RbGe₃NbO₉ [#2] was studied in ML-r2SCAN, where its total (electronic + ionic) dielectric constant equals 10.6. Within ML-r2SCAN, Sr₃InYO₆ [#167] is found to have a total (electronic + ionic) dielectric constant of 15.1. Within ML-HSE06, BaSrLa₂Mo₄O₁₆ [#2] is found to have a total (electronic + ionic) dielectric constant of 16.1. strontium lanthanum gallate [#160] was studied in ML-r2SCAN+rVV10, where its total (electronic + ionic) dielectric constant equals 22.3. Sr2GeSe4 [Ama2] was studied in ML-r2SCAN and r2SCAN+rVV10, where its total (electronic + ionic) dielectric constant equals 11.3. Within ML-HSEsol, HgW₂Se₄ [#164] is found to have a total (electronic + ionic) dielectric constant of 13.2. CaCuScTe₃ [#11] was studied in ML-r2SCAN and r2SCAN+rVV10, where its total (electronic + ionic) dielectric constant equals 18.2. Within ML-r2SCAN and r2SCAN+rVV10, Na₃SmBr₆ [#148] is found to have a total (electronic + ionic) dielectric constant of 6.25. Within ML-r2SCAN, SrIn2O4 [Pnma] is found to have a total (electronic + ionic) dielectric constant of 13.1. Within ML-r2SCAN, Al₅As₃S₃ [#25] is found to have a total (electronic + ionic) dielectric constant of 8.7. Within ML-HSEsol, Mg3Al4CdSiAs8 [Pm] is found to have a total (electronic + ionic) dielectric constant of 10.3. Ba₄SiSnTe₂Se₆ [#4] was studied in ML-r2SCAN and r2SCAN+rVV10, where its total (electronic + ionic) dielectric constant equals 12.1. BaSrTiWO₆ [#9] was studied in ML-PBEsol+U, where its total (electronic + ionic) dielectric constant equals 41.9. LaAgTeSe [#14] was studied in ML-r2SCAN and r2SCAN+rVV10, where its total (electronic + ionic) dielectric constant equals 19.9. CsNFe2·3H2O [P-1] was studied in ML-r2SCAN and r2SCAN+rVV10, where its total (electronic + ionic) dielectric constant equals 7.3. yttrium iron borate [#127] was studied in ML-r2SCAN+U and HSE06, where its total (electronic + ionic) dielectric constant equals 14.7. ZnSi₂PN₅ [#36] was studied in ML-r2SCAN, where its total (electronic + ionic) dielectric constant equals 9.3. La₃Sc₅O₁₂ [#24] was studied in ML-r2SCAN and HSE06, where its total (electronic + ionic) dielectric constant equals 18.7. Within ML-r2SCAN, C₃₂H₂₈Br₂N₈O₂ [#2] is found to have a total (electronic + ionic) dielectric constant of 4.15. MnZrS₄ [#10] was studied in ML-r2SCAN and r2SCAN+rVV10, where its total (electronic + ionic) dielectric constant equals 37.6. MgZn₃Te₄ [#38] was studied in ML-r2SCANh, where its total (electronic + ionic) dielectric constant equals 9.1. Within ML-r2SCAN, MgHgO₂ [#15] is found to have a total (electronic + ionic) dielectric constant of 9.9. Within ML-r2SCAN, Zr₂Ti₃Ge₃O₁₆ [#48] is found to have a total (electronic + ionic) dielectric constant of 23.3. Cs2IrOBr5 [Cmcm] was studied in ML-r2SCAN+rVV10 and HSE06, where its total (electronic + ionic) dielectric constant equals 6.16.